- HgWAsPSe2 (space group C2, no. 5), evaluated at temperature T = 300 K: ML-r2SCAN+rVV10 isotopically pure lattice thermal conductivity 3 W/(m K)
- a-Te-Se (10 at.% Se, balance Te): ML-r2SCAN+D3 (remark: a learned potential made the glass) estimated gap without tail states 0.9 eV
- amorphous Si50Y30Sr20 oxide: an ML model of a learned potential density 3.7 g/cm³
- amorphous Ta67Hf22Zr11 oxide: ML-r2SCAN+rVV10 (remark: a learned potential made the glass) density 7.8 g/cm³
- Ga2Ge2O7 (space group C2/m, no. 12): ML-r2SCAN+rVV10 formation energy -1.9 eV/atom
- Rh alloyed with Cd (T = 500 K): ML-DFT (r2SCAN) free energy of segregation to grain boundaries -0.6 eV
- Na2CaTa2O7 (space group Cmcm, no. 63): ML-DFT (r2SCAN) electronic permittivity 4.0
- amorphous magnesium gallium lanthanum yttrium oxynitride (Mg0.36Ga0.31La0.29Y0.04O1.096N0.149): an ML model of a learned potential density 4.7 g/cm³
- YAu on Si(110), with segregated P: ML-r2SCAN with HSE06 band edges (remark: this method failed a lab check) electron barrier 0.4 eV
- SrFeO2 (space group P4/mmm, no. 123): ML-r2SCAN+U and HSE06 electronic permittivity 4.7
- Rb2HfSi2O7 (space group P-1, no. 2), niobium-on-hafnium substitution: ML-DD-RSH-CAM (remark: further charges may be stable) transition level above valence band (0/-1) 6.7 eV
- Ba3Cu2Zn7 (space group R-3m, no. 166): ML-DFT (r2SCAN) estimated band gap 0.0 eV
- Li2Sn6O13 (010) (space group C2/m, no. 12), from the bulk band edges: ML-DFT (r2SCAN) ionization energy 7.6 eV
- Sc4GaSi2IrRu2 (space group Cc, no. 9), pair of Ru_Sc and Sc_Ru antisite defects, charge: 0: ML-DFT (r2SCAN) energy to exchange two nearby atoms 2.9 eV
- CaMn2F6 (space group P-31m, no. 162): ML-r2SCAN+U (remark: without LO-TO splitting) highest zone-center phonon frequency 432 cm-1
- MgBe7O8 (space group P3m1, no. 156), beryllium vacancy diffusion, ion charge: 1, path: the easiest: ML-HSE06 on a learned potential's paths migration barrier 1.4 eV
- a-Ge0.64Te0.33Si0.03: ML-r2SCAN with HSE06's shift (remark: a learned potential made the glass; this method failed a lab check) estimated Tauc gap 0.4 eV
- SrCdAsF (102) (space group P4/nmm, no. 129): ML-r2SCAN+rVV10 surface energy 0.7 J/m2
- amorphous Zn53Si31Ta16 oxide: ML-r2SCAN+rVV10 (remark: a learned potential made the glass) density 5.0 g/cm³
- F-43m AlSb(110) on Cmce Ba2PdF6(100), fit 2: ML-r2SCAN+rVV10 with HSE06 band edges valence offset (film less substrate) 3.0 eV
- anti-bixbyite Mg3P2(100) on cubic CoGa(110): ML-r2SCAN+rVV10 (remark: this method failed a lab check) work of separation 1.7 J/m²
- SrSi2S5 (space group R-3c, no. 167): ML-r2SCAN+rVV10 formation energy -1.2 eV/atom
- Y4Sc2O9 (space group C2/m): ML-DFT (r2SCAN) formation energy -3.8 eV/atom
- CrTiTaO6 (space group I-42m, no. 121): ML-r2SCAN+U (remark: without LO-TO splitting) highest zone-center phonon frequency 825 cm-1